Estimates for ideal, clean interfaces

P-3m1 ZrTe2(0001) on F-43m NiMnSb(110)
functional: ML-predicted r2SCAN+rVV10
work of interfacial separation: 0.7 J/m²

film of NbP(001) on Gd2BiO2(001)
functional: ML-predicted r2SCAN+rVV10
work of interfacial separation: 2.7 J/m²

film of HfMo2(110) on ZrSe3(001)
functional: ML-predicted r2SCAN+rVV10
remark: this method failed a lab check: work of separation
work of interfacial separation: 3.3 J/m²

film of Zr5Te4(100) on InSb(110)
functional: ML-predicted r2SCAN+rVV10
remark: this method failed a lab check: work of separation
work of interfacial separation: 0.4 J/m²